Surrogate-model predictions

surrogate HSE06 run on monoclinic HfO2 in P21/c, No. 14, lithium interstitial adjacent to the vanadium interstitial (remark: shallow levels aren't counted) finished: transition level above valence band (+2/+1) = 3.77 eV
surrogate HSE06 run on 4H-SiC, 1NN complex of B substituting for Si with the Mg-on-Si substitution (remark: shallow levels aren't counted) finished: E(-2/-3) − E_VBM = 1.99 eV
ML-estimated HSE06 run on HfZrO4 in Pc, Ta at a site normally held by Hf in the first coordination shell of a single Ta atom replacing Hf, an ordered alloy (remark: shallow levels aren't counted) finished: transition level for +1/0 relative to the VBM = 4.57 eV
estimated HSE06 run on silicon, nearest-neighbour configuration of one Pd atom in place of a host Si atom and Ga at a site normally held by Si (remark: shallow levels aren't counted) finished: E(+1/0) − E_VBM = 0.45 eV
ML-estimated HSE06 run on β-Si3N4, B_Si-C_N complex (remark: shallow levels aren't counted) finished: position of the +2/+1 level above the VBM = 0.11 eV
estimated hybrid DFT (HSE06) run on sapphire (Al2O3), defect pair of a Li dopant on an Al site and a vanadium interstitial (remark: shallow levels aren't counted) finished: transition level ε(−/2−) measured from the VBM = 7.32 eV
ML-predicted HSE06 run on monoclinic ZrO2, Hf on Zr's site next to W on Zr's site (remark: shallow levels aren't counted) finished: thermodynamic charge transition level (+1/0) from the valence band = 3.51 eV
ML-estimated HSE06 run on β-Ga2O3, nearest-neighbor pair of Mo replacing a Ga atom and Be in place of one Ga atom (remark: shallow levels aren't counted) finished: transition level above valence band (+1/0) = 2.48 eV